Output of a DFT surrogate for known or invented materials (not first-principles results).

| Compound | Symmetry | Case | Functional | Remark | Result |
|---|---|---|---|---|---|
| bilayer Sr(OH)2 | - | - | ML-r2SCAN+rVV10 | this method failed a lab check | separation energy per unit area 0.48 J m-2 |
| Bi3PSe3 | R3m | nitrogen-for-selenium substitution (N_{Se}) | ML-r2SCAN+rVV10 with HSE06 band edges | further charges may be stable | charge-state transition level (0/-1) referenced to the VBM 0.0 eV |
| In2Ir7Nb3NiTa | R-3m | - | ML-DFT-r2SCAN | - | predicted bandgap 0.0 eV |
| NaFe3O5 | Cmcm | (110) surface, from the bulk band edges | ML-r2SCAN+U | - | ionization potential (IP) 5.2 eV |
| Ag4(SO4)Te | P213 | C on O's site | an ML model of the study of a defect (r2SCAN, against HSE06's band edges) | further charges may be stable | defect formation energy (DFE) with E_F at the center of the band gap, under defect-favoring growth conditions 5.6 eV |
| Ag3KO2 (01-12) surface | P-3m1 | - | ML-r2SCAN+rVV10 | - | surface energy σ 0.5 J m-2 |
| CsNaO6TaW | R-3m | - | ML-DFT-r2SCAN | - | plasma energy ħω_p (r2SCAN) 3.1 eV |
| Ba3Zn3Ga3BPt10 | R-3m | - | ML-DFT-r2SCAN | - | predicted bandgap 0.0 eV |
| Bi2BrO4Tm (1 0 2) surface | P4/mmm | from the bulk band edges | ML-DFT-r2SCAN | 4f levels left out | ionization potential (IP) 6.0 eV |
| AsBeNaP2Zn | R3 | temperature: 300 | ML-DFT-r2SCAN | - | direction-averaged phonon thermal conductivity of the isotopically pure crystal at 300 K from the Boltzmann transport equation with r2SCAN 3 W m-1 K-1 |
| amorphous aluminum hafnium oxynitride (Al0.53Hf0.47O0.628N0.738) | - | - | ML-r2SCAN+rVV10 | a learned potential made the glass | E_form -2.4 eV per atom |
| Mn2C | Pbcn | (100) surface | ML-DFT-r2SCAN | - | WF 3.8 eV |
| N2O3Si3 | C2/m | aluminum-for-silicon substitution (Al_{Si}) | an ML model of the study of a defect (r2SCAN, against HSE06's band edges) | further charges may be stable | defect formation energy (DFE) with E_F at the center of the band gap, under defect-favoring growth conditions 0.5 eV |
| CoPd3S | R-3c | - | ML-DFT-r2SCAN | - | incompressibility 149 GPa |
| a-ZrO2 with a ZrTa overlayer | - | - | ML-DFT-r2SCAN | a learned potential made the glass; this method failed a lab check | effective gate work function φ_m,eff 3.8 eV |
| CdF7MoTl | Cmcm | neutral fluorine vacancy defect (Vac_{F}), μ_F at the F-rich limit | ML-r2SCAN+U+rVV10 | - | formation energy E_f 4.7 eV |